# Predictions of a model fitted to DFT for possibly hypothetical materials (not first-principles results)

ML-r2SCAN+rVV10 gives melt-quenched amorphous boron oxide (remark: a learned potential made the glass) a mass density ρm of 2.0 g/cm³. ML-r2SCAN+U gives Ca2 Mn1 O24 P6 Ti3 [No. 146] a me* of 37 m_0. ML-r2SCAN+rVV10 predicts that the (11-2) surface of La6P2Se3S [C2/m] has a vacuum work function of 2.4 eV. ML-r2SCAN predicts that a (10-11) slab of Hf2 N4 Y1 Zr1 [No. 194] has a vacuum work function of 3.1 eV. ML-r2SCAN predicts that Ba1 Ca1 Sn1 [No. 129] (T = 300 K) has a lattice thermal conductivity κ_pure of isotopically pure material of 2.0 W/(m K). ML-HSE06+SOC predicts that the HgxZn1−xSe (x = 0.0625)/AlAs1−xSbx (x = 0.375) interface on In0.375Al0.625As(001) (remark: this method failed a lab check) has a conduction-band offset (second layer minus the first layer) of 0.5 eV. ML-r2SCAN+rVV10 with HSE06 band edges predicts that a HfZrO4(001) (P-1) [baddeleyite (001)]/SrTiO3(110) (Pm-3m) heterostructure has a valence-band offset (film minus the substrate) of -0.3 eV. ML-r2SCAN gives a (100) slab of Al3 Ta1 Ti6 [No. 11] a surface energy per unit area of 2.0 J/m². ML-r2SCAN with HSE06 band edges predicts that Sr5Si3 on ZnO(10-10) (remark: this method failed a lab check) has a barrier height ΦBn of -0.2 eV. ML-r2SCAN predicts that B3 N1 O3 [No. 155] has a formation energy of -2.1 eV/atom. ML-HSE06+SOC gives the Ge/InxAl1−xP (x = 0.9375) interface on GaAs(001) (remark: this method failed a lab check) a conduction-band offset (second layer minus the first layer) of 0.0 eV. ML-HSE06 predicts that the S_i defect in K3 Li1 S8 Sb1 Sc3 [No. 166] (remark: further charges may be stable) has a trap level Et − Ev (+/0) of 0.2 eV. ML-r2SCAN+rVV10 predicts that melt-quenched amorphous Al0.58Y0.42O1.5 (remark: a learned potential made the glass) has a mass density ρm of 4.1 g/cm³. ML-r2SCAN gives Bi in the Mo matrix (T = 750 K) a Gibbs free energy of grain boundary segregation of -1.6 eV. ML-r2SCAN predicts that the ZnTe(001)/Sc3In interface has an interfacial energy of -0.7 J/m². ML-r2SCAN gives a crystalline Al3V electrode on amorphous ZrO2 (remark: a learned potential made the glass; this method failed a lab check) a WF_eff of 3.7 eV. ML-r2SCAN gives Cs3 I1 O5 [No. 129] a B0 of 29 GPa. ML-r2SCAN+rVV10 predicts that Ac1 Lu1 S3 [No. 62] has a formation energy of -2.5 eV/atom. ML-r2SCAN+U predicts that Cr3 O6 W1 [No. 146] has a predicted band gap Eg of 2.1 eV. ML-r2SCAN with HSE06's shift predicts that melt-quenched amorphous Y0.95Pb0.05O1.48 (remark: a learned potential made the glass; this method failed a lab check) has a predicted optical band gap (Tauc) of 4.2 eV. ML-r2SCAN predicts that a stack with a mixed oxide of lanthanum (50%) and mercury (50%) between amorphous SiO2 and amorphous HfO2 (remark: a learned potential made the glass; this method failed a lab check; the HfO2 is largely crystalline) has a ΔVth of -0.76 V. ML-r2SCAN with HSE06's shift gives melt-quenched amorphous Te0.47Zr0.29Se0.24 (remark: a learned potential made the glass; this method failed a lab check) a predicted optical band gap (Tauc) of 1.2 eV. ML-r2SCAN+rVV10 gives monolayer MoS2 on As(01-12) an unrelaxed separation energy per unit area of 0.4 J/m². ML-r2SCAN+rVV10 predicts that Ac3SnSe2 [C2/c] has a plasma frequency of 3.1 eV. ML-r2SCAN, quasi-harmonic to first order predicts that Gd2AlFe3Rh3 [P4/mmm] has a direction-averaged linear expansion coefficient αL(300 K) computed with the r2SCAN functional of 10 ppm/K. ML-r2SCAN+rVV10 gives Ce1 Li2 Rb2 Se4 [No. 12] a me* of 32 m_0. ML-HSE06+SOC gives the GaAs1−xPx (x = 0.3125)/GaAs1−xPx (x = 0.375) interface on AlAs0.6875P0.3125(001) (remark: this method failed a lab check) a valence-band offset (first layer minus the second layer) of 0.0 eV. ML-r2SCAN+rVV10 with HSE06 band edges gives P-6m2 MoP(10-11) on P4/nmm PrSF(001) (remark: this method failed a lab check; 4f levels left out) a barrier height ΦBn of -0.1 eV. ML-r2SCAN+rVV10 with HSE06 band edges gives a CaS(100) (Fm-3m)/CdSe(0001)A (P6_3mc) heterostructure a valence-band offset (film minus the substrate) of -0.7 eV. ML-r2SCAN gives Heusler GdAg2In a formation energy of -0.4 eV/atom. ML-r2SCAN+rVV10 predicts that a bilayer of ReSeS (remark: this method failed a lab check) has an energy per unit area required to separate the layers of 0.33 J/m². ML-r2SCAN with HSE06 band edges gives O vacancy in Na2CuSi4O10 [P-1] (remark: further charges may be stable) a trap level Et − Ev (0/-) of 4.4 eV.